Machine-learning estimates, not calculations

With estimated r2SCAN+rVV10, we obtain for Ti3Ge(110) on a MgTe2(110) substrate (remark: this method failed a lab check: work of separation) a W_sep of 2.11 J/m^2.

Calculations on PdGe(101) on an YGe(001) substrate with estimated r2SCAN+rVV10 yield a W_sep of 1.94 J/m^2.

Calculations on R-3m CsICl2(01-12) on Immm Rb2PtS2(011) with estimated r2SCAN+rVV10 yield a W_sep of 0.33 J/m^2.

With estimated r2SCAN+rVV10, we obtain for Ti4O5(101) on an YOF(0001) substrate (remark: this method failed a lab check: work of separation) a W_sep of 1.33 J/m^2.